# Machine-learning estimates

[ML-r2SCAN meta-GGA] BaPt (space group P63/mmc), (11-20) face: r²SCAN adsorption energy of CO = -1.87 eV